Machine-learning estimates, not calculations

* β-Ga2O3 (C2/m), Nb on Ga's site next to interstitial Ga: ML-predicted hybrid DFT (HSE06) binding energy (positive if they attract) (Nb_Ga(+2) + Ga_i(+3) → Nb_Ga–Ga_i(+5)) -1.58 eV
* α-quartz germania, N at an interstitial site complexed with Be at an interstitial site: ML-hybrid DFT (HSE06) binding energy (positive if they attract) (Be_i(+1) + N_i(-1) → Be_i–N_i(0)) 4.07 eV
* aluminum nitride, Al-site vacancy complexed with an Al-site vacancy: ML-hybrid DFT (HSE06) binding energy (positive if they attract) (v_Al(-1) + v_Al(-1) → v_Al–v_Al(-2)) 0.53 eV
* zinc(II) oxide, Lu substitutional on Zn complexed with a Ca substitutional on Zn: estimated hybrid DFT (HSE06) binding energy (positive if they attract) (Fermi level at the valence band's top) 0.03 eV
* diamond cubic Si (Fd-3m), Sb on Si's site next to interstitial vanadium (V, which isn't a vacancy): estimated hybrid DFT (HSE06) binding energy (positive if they attract) (Sb_Si(+1) + vanadium_i(+1) → Sb_Si–vanadium_i(+2)) -0.2 eV
* hafnia (#14), interstitial Sr diffusion, monoclinic, charge state +2: ML-predicted DFT (r2SCAN) migration barrier 2.39 eV
* 4H-silicon carbide (#186), Sb substitutional on Si complexed with an O substitutional on C: surrogate hybrid DFT (HSE06) binding energy (positive if they attract) (between neutral defects) 1.73 eV
* anatase titania (#141), Cu at an interstitial site complexed with an Al substitutional on Ti: ML-estimated hybrid DFT (HSE06) (remark: shallow levels aren't counted) transition level above valence band (+1/0) 2.27 eV
* hafnium orthosilicate (#141), Sn substitutional on Hf complexed with a N substitutional on O: estimated hybrid DFT (HSE06) binding energy (positive if they attract) (between neutral defects) 0.31 eV
* zinc-blende Si0.5Ge0.5, P substitutional on Ge complexed with a Be substitutional on Ge, ordered alloy: ML-predicted hybrid DFT (HSE06) binding energy (positive if they attract) (Be_Ge(-2) + P_Ge(+1) → Be_Ge–P_Ge(-1)) 0.59 eV
* carbon (#227), Na at an interstitial site complexed with interstitial C: ML-hybrid DFT (HSE06) (remark: shallow levels aren't counted) transition level above valence band (0/-1) 3.5 eV
* bixbyite indium(III) oxide (#206), O-site vacancy complexed with a Sr substitutional on In: estimated hybrid DFT (HSE06) binding energy (positive if they attract) (Fermi level at mid-gap) 1.09 eV